{"formula": "VTc(111)/BaO(100) interface, fit 2", "xc": "ML-r²SCAN+rVV10", "closest atomic contact across the interface [Å]": 1.87}